Estimates for ideal, clean interfaces

## cubic ThN(111)/hexagonal AcCl₃(101̄0) interface
ML-predicted r²SCAN+rVV10 results
remark: this method failed a lab check: work of separation
work of separation: 0.69 J/m²

## orthorhombic Co₂Si(101)/hexagonal MoC(101̄1) interface
ML-predicted r²SCAN+rVV10 results
work of separation: 4.79 J/m²

## γ-AgI(110)/half-Heusler NbFeSb(110) interface
ML-predicted r²SCAN+rVV10 results
work of separation: 1.17 J/m²

## Pb(001) on Ni2B(112) (CuAl2 structure)
ML-predicted r²SCAN+rVV10 results
remark: this method has passed no lab check, and failed one on pairs that react
work of separation: 2.18 J/m²